Crystal & Theory & Remark & ΔE$_{form}$ [eV per atom] \\
\hline
non-crystalline (SiO$_{2}$)$_{0.726}$(Sc$_{2}$O$_{3}$)$_{0.274}$ & ML-DFT-r2SCAN & a learned potential made the glass & -3.21 \\
amorphous As48La33Y19 oxide & ML-DFT-r2SCAN & a learned potential made the glass & -2.87 \\
non-crystalline (Ta$_{2}$O$_{5}$)$_{0.4}$(SiO$_{2}$)$_{0.462}$(La$_{2}$O$_{3}$)$_{0.138}$ & ML-DFT-r2SCAN & a learned potential made the glass & -3.09 \\
amorphous Si56Mg44 oxide & ML-DFT-r2SCAN & a learned potential made the glass & -2.92 \\
non-crystalline Si$_{26}$As$_{9}$Sb$_{32}$Te$_{33}$ & ML-r²SCAN+D3 & a learned potential made the glass & 0.06 \\
amorphous Si65Y35 oxynitride with 23% N & ML-DFT-r2SCAN & a learned potential made the glass & -2.76 \\
non-crystalline Ga$_{64}$Si$_{23}$Te$_{13}$ & ML-r²SCAN+D3 & a learned potential made the glass & -0.29 \\
non-crystalline As$_{46}$Se$_{54}$ & ML-r²SCAN+D3 & a learned potential made the glass & -0.01 \\
non-crystalline Ti$_{0.75}$Mg$_{0.25}$O$_{0.987}$N$_{0.509}$ & ML-DFT-r2SCAN & a learned potential made the glass & -2.10 \\
Si0.39Mg0.33Al0.28O1.53 glass & ML-DFT-r2SCAN & a learned potential made the glass & -2.98 \\
amorphous Sb42Ge18Ga12Se28 & ML-r²SCAN+D3 & a learned potential made the glass & -0.12 \\
non-crystalline Ge$_{34}$Si$_{6}$Te$_{46}$S$_{14}$ & ML-r²SCAN+D3 & a learned potential made the glass & -0.04 \\